{"compound": "amorphous Al62Si22B11Zr5 oxide", "method": "ML-r²SCAN+rVV10", "remark": "a learned potential made the glass", "Young's modulus of elasticity [GPa]": 114}
{"compound": "amorphous Ga-Al-P-O (cation ratio Ga:Al:P = 74:18:8)", "method": "ML-r²SCAN+rVV10", "remark": "a learned potential made the glass", "Young's modulus of elasticity [GPa]": 111}